| Formula | Symmetry | System | Theory | Remark | Result |
|---|---|---|---|---|---|
| interface of β-AlIn0.5Ga0.5O3 with β-Al1.25In0.25Ga0.5O3, (010) orientation, at the in-plane lattice constant of β-Al0.75Ga1.25O3 | - | - | an ML model of a dielectric-dependent hybrid+SOC | this method failed a lab check | conduction band offset ΔE_c (positive if lower in β-AlIn0.5Ga0.5O3) 0.8 eV |
| Ag2Sc2PuNa2Te7 | #12 | - | ML-r2SCAN+rVV10 | - | ΔE_f -1.1 eV/atom |
| Ca3GeSe3S | #4 | - | ML-G0W0 with spin-orbit coupling | - | predicted band gap 2.0 eV |
| interface of SrSn0.25Ti0.75O3 with KSbO3, (001) orientation, at the in-plane lattice constant of NaNbO3 | - | - | an ML model of a dielectric-dependent hybrid+SOC | this method failed a lab check | conduction band offset ΔE_c (positive if lower in SrSn0.25Ti0.75O3) -2.7 eV |
| Ga3Ge2As2 | #8 | (20-3) surface plane | ML-r2SCAN | - | workfunction 4.8 eV |
| amorphous hafnium zinc magnesium oxide (Hf0.48Zn0.27Mg0.25O1.48) | - | - | ML-r2SCAN | a learned potential made the glass | total dielectric constant (electronic + ionic) 16 |
| TaIrGa | P-62m | - | ML-PBEsol | - | electrical resistivity at 300 K 82 μΩ·cm |
| BaP | P-62m | - | ML-r2SCAN+rVV10 | - | effective mass (holes) 0.8 m_e |
| Mo5O12 | Ia-3d | - | ML-HSE06 | - | optical permittivity ε_opt 5.0 |
| TiZrAsP | #187 | (11-20) surface plane | ML-r2SCAN+rVV10 | - | surface energy 1.9 J m⁻² |
| amorphous SiO2/HfO2 with an oxide layer of 75% Cs and 25% C | - | - | ML-r2SCAN | a learned potential made the glass; this method failed a lab check; the HfO2 is largely crystalline | ΔV_T -1.97 V |
| BeTe | P63mc | Be migration by the interstitial mechanism, charge: 2, path: the easiest | ML-HSE06 on a learned potential's paths | - | activation energy for migration 0.2 eV |
| SrSn(111) contact to InSb(110) | - | - | ML-r2SCAN+rVV10 with HSE06 band edges | this method failed a lab check | electron Schottky barrier -0.2 eV |
| Sr4SiSn3S24 | #107 | - | ML-r2SCAN+rVV10 | - | m_e* 1.7 m_e |
| R-3m NaN3(11-20) on Fd-3m Ge(110) | - | - | ML-r2SCAN+rVV10 | this method failed a lab check | work of separation 0.5 J m⁻² |
| Sn3IrCa3 | #44 | (001) surface plane | ML-r2SCAN | - | surface energy 0.5 J m⁻² |
| AlGaRa2O5 | #46 | at 300 K | ML-r2SCAN | - | isotope-pure lattice thermal conductivity (LTC) 2.1 W/mK |
| Cs2TcCl6 | Fm-3m | - | ML-r2SCAN+rVV10 | - | m_e* 4 m_e |
| amorphous Co63Fe11Mg26 | - | - | ML-r2SCAN | a learned potential made the glass | mass per unit volume 6.3 g/cc |
| interface of InAsP (56.25% P) with CdSe, (001) orientation, at the in-plane lattice constant of GaSb | - | - | ML-HSE06+SOC | this method failed a lab check | valence band offset ΔE_v (positive if lower in CdSe) 0.6 eV |
| Tl5NpO6 | C2/m | (100) surface, from the bulk band edges | ML-HSE06 | - | ionisation energy 5.0 eV |
| PbVO4H | #7 | (010) surface plane, from the bulk band edges | ML-r2SCAN | - | ionisation energy 6.6 eV |
| ZrN(100)–1L-SnSe interface | - | - | ML-r2SCAN+rVV10 with HSE06 band edges | this method failed a lab check | electron Schottky barrier 0.2 eV |
| Mo2HgCaO8 | #14 | - | ML-r2SCAN+rVV10 | - | shear elastic modulus 24 GPa |
| GaBaSiH | #156 | - | ML-r2SCAN | - | m_e* 0.3 m_e |
| InCd2LiSe2S2 | #26 | In_Se + Se_In antisite pair, charge: 0 | ML-r2SCAN+rVV10 | - | close anti-site pair energy 4.3 eV |
| GaNiCoSc | #216 | (110) surface plane | ML-r2SCAN | - | energy of adsorption of CO (r²SCAN meta-GGA) -2.4 eV |
| Au3Si | #59 | - | ML-r2SCAN | - | ΔE_f 0.1 eV/atom |
| WZr2NaO8 | #14 | (100) surface plane | ML-r2SCAN | - | surface energy 0.6 J m⁻² |
| Au(111) on top of Ar(111) | - | - | ML-r2SCAN+rVV10 | this method failed a lab check | work of separation 0.2 J m⁻² |
| amorphous Hf-Zr-Ti-O (cation ratio Hf:Zr:Ti = 38:34:28) | - | - | ML-r2SCAN | a learned potential made the glass | total dielectric constant (electronic + ionic) 23 |
| amorphous Ge31Al5Te41Se23 | - | - | ML-r2SCAN with HSE06's shift | a learned potential made the glass; this method failed a lab check | predicted optical band gap (Tauc) 0.7 eV |